Machine-learning estimates, not calculations

Calculations on P63/mmc Zn(10-10) on Fm-3m Au(111) with ML-estimated r²SCAN+rVV10 yield a work of separation of 2 J/m2.
With ML-estimated r²SCAN+rVV10, we obtain for P42/mnm RuO2(110) on Fd-3m HfMo2(110) a work of separation of 5.1 J/m2.